Task: estimate the ML-DFT (r2SCAN) result for the (130) surface of PdAu2Sn4 [C2/m].
Answer: surface energy 0.7 J/m²

Q: What does ML-r²SCAN with HSE06 band edges give for Na(K) in K2AuPuO6 [#139] (remark: further charges may be stable)?
A: The transition level above valence band (0/-1) is 2.0 eV.

Task: estimate the ML-r²SCAN+rVV10 result for the (100) surface of Rb2TeO4 [C2/m].
Answer: ionization energy 4.7 eV

Task: estimate the ML-DFT (r2SCAN) result for Tb2Co3Ga9 [#63].
Answer: plasma frequency 2.9 eV